Surrogate-model predictions for real and hypothetical materials (not first-principles results)

With ML-r2SCAN, we obtain for Ba10Li6Mg3S8O8 (P-1) an electron effective mass of 0.98 electron masses.
Calculations on ordered In0.5Al0.5Se (Cm) with ML-HSE06 yield an estimated band gap of 1.21 eV.